This document contains no calculations or measurements, only machine-learned estimates of what each named method would give. Some random noise has been added.

As for the RuAl(110)-on-VC(001) (rock salt structure) interface carrying B at 5.2 atoms per nm² (remark: not checked against measurements), the relaxed separation work with ML-predicted r2SCAN comes out at about 2.4 J/m².
This section concerns the Cd(0001)/zinc blende-type SiC(110) interface with H at a coverage of 0.35 ML (remark: not checked against measurements), whose film-substrate work of separation (including relaxation, with the impurity remaining on the surface where it is more stable) in ML-predicted r2SCAN is 0.7 J/m2.
The value we adopt for the ML-predicted r2SCAN+rVV10 work of separation after relaxation of the Ir(111)/VN(001) (rock salt structure) stack with O at 7.6 atoms per nm² between the layers (remark: this method has passed no lab check, and failed one on pairs that react) is 0.83 J/m2.
The ML-predicted r2SCAN data give the impurity-modified work of separation for an interface holding 4.9 F atoms per square nanometre between Ni(111) and AlN(10-10) (wurtzite structure) (remark: not checked against measurements) as about 1.4 J/m².
The relaxed separation work obtained with ML-predicted r2SCAN+rVV10 for Pb(111) in contact with baddeleyite-type ZrO2(-111) across an interface containing a sheet density of 7.5e14 Al atoms per cm² (remark: this method failed a lab check: a work of adhesion's change between two substrates) is about 1.2 J/m².
For a system consisting of the W(110)/quartz-type SiO2(0001) interface with 10.9 F atoms per square nanometre (remark: this method failed a lab check: a work of adhesion's change between two substrates), the ML-predicted r2SCAN+rVV10 relaxed adhesion energy (work per area to split the interface, minimized over which surface keeps the impurity) is 0.23 J/m2.
The predicted relaxed work of adhesion for Mo(110) on TaN-ended ε-Fe2N-type Ta2N(11-21) with 0.56 ML of H trapped beneath the film (remark: this method has passed no lab check, and failed one on pairs that react), using ML-predicted r2SCAN+rVV10, is 3.37 J/m2.
The ML-predicted r2SCAN+rVV10 functional places the relaxed separation work (lower of the values for leaving the impurity on the film or on the substrate) for an overlayer of Sb(0001) on Mo-ended SrMoO3(001) (cubic perovskite structure) with C at an areal density of 10.4 nm^-2 at the buried interface (remark: this method has passed no lab check, and failed one on pairs that react) at 1.2 J/m².
For the relaxed separation work of the NiAl(110)/α-MoB-type WB(112) interface after the addition of 3.5 atoms/nm² of C (remark: this method has passed no lab check, and failed one on pairs that react), ML-predicted r2SCAN+rVV10 yields about 3.01 J/m2.
For the film-substrate work of separation (including relaxation, with the impurity remaining on the surface where it is more stable) for In(101) on 4H-type SiC(11-20) with 1.0e15 B atoms per square centimetre where the two meet (remark: not checked against measurements), the ML-predicted r2SCAN value is 1.28 J/m2.
The table lists the ML-predicted r2SCAN relaxed film-substrate work of separation for Re(0001) on PdSi(011) (MnP structure) with S at 14.0 atoms per nm² between them (remark: not checked against measurements) as about 0.7 J/m².
The ML-predicted r2SCAN prediction for the relaxed work of adhesion of a film of Sn(100) on Mo-ended SrMoO3(001) (cubic perovskite structure) with N at an areal density of 8.5 nm^-2 at the interface (remark: not checked against measurements) is 0.2 J/m².
In ML-predicted r2SCAN, the relaxed interfacial work of separation associated with Re(0001)/rutile-type TiO2(101) with 0.87 ML of H between film and substrate (remark: not checked against measurements) is 0.3 J/m².
ML-predicted r2SCAN | a layer of Na(110) on a substrate of Si-ended CoSi(111) (FeSi structure) with H at a dose of 7.5e14 cm^-2 sandwiched between them (remark: not checked against measurements) | relaxed work of adhesion | 1.3 J/m2
For Au(001)/NaCl(110) (rock salt structure) with 7.6e14 B atoms per square centimetre between film and substrate (remark: not checked against measurements), the relaxed work of separation (impurity left on the energetically preferred surface) expected from ML-predicted r2SCAN is 0.2 J/m².
